Surrogate-model predictions for real and hypothetical materials:

With ML-PBEsol, we obtain for Fe₃CuAl₂ (Amm2) a bulk modulus K of 167 GPa.
Calculations on the (201) facet of Ta₃MoC₄ (Cmmm) with ML-r2SCAN yield a r2SCAN-calculated adsorption energy E_ads for CO of -1.04 eV.
With ML-r²SCAN+rVV10 with HSE06 band edges, we obtain for a bromine dopant on a sulfur site in BaMg₂S₃ (Cmcm) (remark: further charges may be stable) a (+1/0) CTL above the VBM of 3.20 eV.
Calculations on amorphous SiO₂-Al₂O₃-SnO₂ (24.2 mol% Al₂O₃ and 11.2 mol% SnO₂, balance SiO₂) with ML-r²SCAN+rVV10 (remark: a learned potential made the glass) yield a tensile modulus of 87 GPa.
With an ML model of a dielectric-dependent hybrid with spin–orbit coupling, we obtain for PbTiO3/SrGeO3 on Ba0.5Pb0.5Zr0.5Ge0.5O3(001) (remark: this method failed a lab check) a valence band step from the second layer to the first layer of 0.91 eV.
Calculations on 6H-SiC(0001̄) covered by VP with ML-r2SCAN yield an interface energy per unit area of 1.65 J/m2.
With ML-HSE06 with spin–orbit coupling, we obtain for the CdSe/Hg₀.₂₅Cd₀.₃₁₂₅Mg₀.₄₃₇₅Se heterojunction on a (001) GaP₀.₀₆₂₅Sb₀.₉₃₇₅ substrate (remark: this method failed a lab check) a conduction band step from the first layer to the second layer of 0.15 eV.
With ML-r2SCAN, we obtain for TiPt2B2 (Pmmn) a heat of formation of -0.60 eV/atom.